These calculated values have been blurred a little, so none is exact

Q: What does approximate HSE06 give for W on Hf's site next to a vacancy of O in Hf0.5Zr0.5O2 in hafnia's polar orthorhombic form, with Hf and Zr in alternate (001) planes?
A: The depth of the +3/+2 level below the CBM is 1.81 eV.

Task: estimate the approximate HSE06 result for interstitial H next to interstitial O in α-quartz SiO2 [P3221].
Answer: transition level for +1/0 relative to the VBM 2.42 eV